Approximate values: calculated results with some random noise added.

Approximate PBE0 puts the pair binding energy for Lu_{Hf}′ + S_{O}•••• → (Lu_{Hf}–S_{O})••• (positive means attraction) for a Lu–S defect pair (Lu_{Hf}–S_{O}) in m-HfO2 (remark: a level of Lu_Hf–S_O may be missing) at about 1.36 eV.
As for In migration by the vacancy mechanism in YOF (R-3m, rhombohedral, on Y's site, paired with a vacancy of Y, charge -3), the migration energy barrier Em parallel to the (0 0 1) plane with approximate r²SCAN comes out at 2.77 eV.
Based on approximate HSE, the migration energy along [0 0 1] for Be interstitial migration in rutile TiO2 (P4_2/mnm, 2+ charge state) is estimated at about 0.87 eV.
Here the metastable (0/+1) charge transition level below the CBM for Ga on Sn's site next to Y on Sn's site in alpha-SnO (P4/nmm) is given by approximate HSE as 0.1 eV.
At the approximate HSE level, the pair binding energy for EF = Ev + Eg/2 (positive means attraction) for an As–P defect pair (As_{Si}–P_{Si}) in alpha-quartz SiO2 (P3_221) (remark: the host may rearrange around As_Si–P_Si(0)) is 1.11 eV.
